formula	symmetry	functional	total (electronic + ionic) dielectric constant
SnNb2O6	Cmcm	ML-r2SCAN meta-GGA	67